Approximate values: calculated results with some random noise added.

We consider As- or P-site C at the In0.5Ga0.5As-on-InP(001) interface (at a coverage of 1.43 × 10¹⁴ atoms cm⁻²), for which the approximate hybrid DFT (HSE06) segregation energy (from the interior of InP) is about -0.3 eV.
As for a substitutional Bi impurity (Ge or Si site) at the Si0.75Ge0.25-on-Si(001) interface (at a coverage of 0.84 × 10¹⁴ atoms cm⁻²) (remark: the alloy is an ordered stand-in), the segregation energy (from the interior of Si0.75Ge0.25) with approximate DFT (r2SCAN) comes out at -0.02 eV.
System: Ga- or In-site Sc at the In0.25Ga0.75N-on-GaN(0001) interface (at a coverage of 0.95 × 10¹⁴ atoms cm⁻²) (remark: a nearly equal site gives another shift); functional: approximate DFT (r2SCAN); segregation energy (from the interior of GaN): 0.02 eV.
For reference, the approximate DFT (r2SCAN) segregation energy (from the interior of Si0.5Ge0.5) for a substitutional S impurity (Ge or Si site) at the Si0.5Ge0.5-on-Si(110) interface (at a coverage of 1.19 × 10¹⁴ atoms cm⁻²) (remark: the alloy is an ordered stand-in) is -0.03 eV.
At the approximate hybrid DFT (HSE06) level, the segregation energy (from the interior of Ge) for Ge on (111) Si with In substitution for either Ge or Si at the interface (at a coverage of 1.95 × 10¹⁴ atoms cm⁻²) is about 0.1 eV.
The table lists the approximate DFT (r2SCAN) segregation energy (from the interior of Si) for Ge on (111) Si with Sb substitution for either Ge or Si at the interface (at a coverage of 1.95 × 10¹⁴ atoms cm⁻²) as about 0.00 eV.
This section concerns Ga in place of Ge or Si at the interface of Si0.5Ge0.5 on Si(001) (1.69×10¹⁴ per cm²) (remark: the alloy is an ordered stand-in), whose segregation energy (from the interior of Si0.5Ge0.5) in approximate hybrid DFT (HSE06) is about 0.1 eV.
Approximate DFT (r2SCAN) | N substituting for Ge or Si at the interface of Ge grown on Si0.25Ge0.75(001) (at a coverage of 0.79 × 10¹⁴ atoms cm⁻²) (remark: another sort of site lies lower; the alloy is an ordered stand-in) | segregation energy (from the interior of Ge) | -0.1 eV
Applied to Al- or In-site Ga at the In0.5Al0.5As-on-InP(001) interface (at a coverage of 0.72 × 10¹⁴ atoms cm⁻²), approximate DFT (r2SCAN) gives the segregation energy (from the interior of In0.5Al0.5As) as about -0.09 eV.
Applied to Mg substituting for Al, Ga or In at the In0.5Al0.5As/In0.5Ga0.5As(001) interface (at a coverage of 1.44 × 10¹⁴ atoms cm⁻²), approximate hybrid DFT (HSE06) gives the segregation energy (from the interior of In0.5Al0.5As) as about -0.1 eV.
In approximate hybrid DFT (HSE06), the segregation energy (from the interior of Si0.75Ge0.25) associated with interfacial H_i in Si0.75Ge0.25/Si(110) (at a coverage of 1.19 × 10¹⁴ atoms cm⁻²) (remark: the alloy is an ordered stand-in) is about 0.05 eV.
For Al- or Ga-site Cd at the Al0.5Ga0.5As-on-GaAs(001) interface (at a coverage of 1.56 × 10¹⁴ atoms cm⁻²), approximate hybrid DFT (HSE06) gives the segregation energy (from the interior of Al0.5Ga0.5As) as about -0.03 eV.
The table lists the approximate DFT (r2SCAN) segregation energy (from the interior of In0.5Ga0.5P) for Be in place of Ga or In at the interface of In0.5Ga0.5P on GaAs(001) (0.78×10¹⁴ per cm²) as -0.21 eV.
The approximate DFT (r2SCAN) data give the segregation energy (from the interior of In0.25Ga0.75As) for C in place of As at the interface of In0.25Ga0.75As on GaAs(001) (1.56×10¹⁴ per cm²) as about 0.0 eV.
The segregation energy (from the interior of GaN) for Al- or Ga-site Si at the AlN-on-GaN(0001) interface (at a coverage of 0.71 × 10¹⁴ atoms cm⁻²), according to approximate DFT (r2SCAN), is about 0.37 eV.
The approximate hybrid DFT (HSE06) data give the segregation energy (from the interior of Si0.5Ge0.5) for interfacial H_i in Si0.5Ge0.5/Ge(001) (at a coverage of 1.55 × 10¹⁴ atoms cm⁻²) (remark: the alloy is an ordered stand-in) as 0.0 eV.
